A fitted model's guesses for real and hypothetical materials (not first-principles results).

C$_{4}$H$_{4}$ClN$_{2}$NaO$_{3}$ (No. 15) by ML-r²SCAN+rVV10 -> vibrational free energy (50 K) 172.1 meV/atom
C$_{13}$H$_{28}$N$_{2}$O$_{13}$ (No. 1) by ML-r²SCAN+U -> vibrational free energy (50 K) 208.4 meV/atom